Estimates for ideal, clean interfaces

[ML-estimated r2SCAN+rVV10] F-43m NiMnSb(110) on R-3m PdCoO2(01-15): W_sep = 2.7 J/m²
[ML-estimated r2SCAN+rVV10] C2/m Nb6C5(11-1) on R-3c TeO3(01-12) (remark: this method failed a lab check: work of separation): W_sep = 5.7 J/m²
[ML-estimated r2SCAN+rVV10] D022 NbGa3 (001)/L12 ScRh3 (100) stack: W_sep = 5.5 J/m²
[ML-estimated r2SCAN+rVV10] B27-TiB (001)/B2 HoRh (100) stack: W_sep = 4.8 J/m²
[ML-estimated r2SCAN+rVV10] triclinic HfZrO4 (101) [baddeleyite (-101)]/orthorhombic Ba2ZnAs2 (010) stack: W_sep = 0.8 J/m²
[ML-estimated r2SCAN+rVV10] cubic LiCl (100)/tetragonal BaTiO3 (100) stack: W_sep = 0.5 J/m²
[ML-estimated r2SCAN+rVV10] cubic LaSn3 (100)/β-YSF (0001) stack (remark: this method failed a lab check: work of separation): W_sep = 0.9 J/m²
[ML-estimated r2SCAN+rVV10] orthorhombic Ti9Se2 (100)/trigonal HfTe2 (0001) stack: W_sep = 1.7 J/m²
[ML-estimated r2SCAN+rVV10] CsCl-type TbZn (110)/cubic NiAl (111) stack: W_sep = 3.2 J/m²
[ML-estimated r2SCAN+rVV10] orthorhombic Bi2SiO5 (100)/orthorhombic Sr2Si (001) stack: W_sep = 1.9 J/m²
[ML-estimated r2SCAN+rVV10] TaN (10-10) (P-62m)/cubic RbBr (110) stack (remark: this method failed a lab check: work of separation): W_sep = 0.7 J/m²
[ML-estimated r2SCAN+rVV10] Pm-3m YZn(100) on P4/mmm NbIr(100): W_sep = 4.3 J/m²
[ML-estimated r2SCAN+rVV10] fcc Au (111)/body-centered tetragonal In (110) stack: W_sep = 1.8 J/m²
[ML-estimated r2SCAN+rVV10] Fm-3m Ir(110) on Pmmn Ag3Sn(001): W_sep = 3.4 J/m²
[ML-estimated r2SCAN+rVV10] rhombohedral ScAlCO (01-12)/tetragonal BaTe2 (112) stack: W_sep = 0.9 J/m²
[ML-estimated r2SCAN+rVV10] Pm-3m NbRh3(110) on Fm-3m Pd(111): W_sep = 4.4 J/m²
[ML-estimated r2SCAN+rVV10] hexagonal Re (0001)/cubic BP (111)B stack (remark: this method failed a lab check: work of separation): W_sep = 3.3 J/m²
[ML-estimated r2SCAN+rVV10] rhombohedral CuGaO2 (01-12)/cubic PbS (111) stack: W_sep = 0.4 J/m²
[ML-estimated r2SCAN+rVV10] GaN (10−10) covered by Ag (001) (remark: this method failed its lab check): W_sep = 1.4 J/m²
[ML-estimated r2SCAN+rVV10] tetragonal MoO2 (100)/hexagonal NbSi2 (10-10) stack: W_sep = 2.4 J/m²
[ML-estimated r2SCAN+rVV10] Pnnm CrB4(101) on Fm-3m ThN(100): W_sep = 2.5 J/m²
[ML-estimated r2SCAN+rVV10] rhombohedral PdCoO2 (01-12)/monoclinic Pt6Si5 (001) stack: W_sep = 2.9 J/m²
[ML-estimated r2SCAN+rVV10] face-centered cubic Ag (110)/cubic BaSnO3 (100) stack (remark: this method failed a lab check: work of separation): W_sep = 1.3 J/m²
[ML-estimated r2SCAN+rVV10] cubic V3Sb (110)/pyrite-type PdAs2 (110) stack: W_sep = 4.2 J/m²